Estimates, from a fitted model

For each compound: ML-estimated Debye temperature [kelvin]; ML-estimated total thermal conductivity [W/(m K)]
BaSnTe2 165 0.72
DySc2Si2 416 8.8
MgPd2Pb (space group Fm-3m) 190 39.1
Nb5GaCo2 365 13.5
Cd3SnHg 120 36.6
NbTaF 305 18.8
YB20Ir2 792 24.8
Na13Ni6Sb21 195 2.73
RbCu3Ru4O12 479 5.4
SrMoS3 300 1.66
Zr3Ir7 309 15.0
SrRhBi2 172 9.5
Ni2.54Mn0.46Sn 287 22.1
CoOs 431 66
Fe2.63Au1.37 269 35.3
Bi2Ti1.5Ge1.5O9 392 1.56
CaTlCu4 249 41.1
Nb5Si2Sb 400 15.5
SiTeRh3 258 6.7
Sc0.94Mg0.06 349 11.9
V4Ir2O 375 6.0
ZrCu2Sn 289 28.4
MgCr2Se4 266 3.29
LuAsCu4 (space group F-43m, No. 216) 269 24.9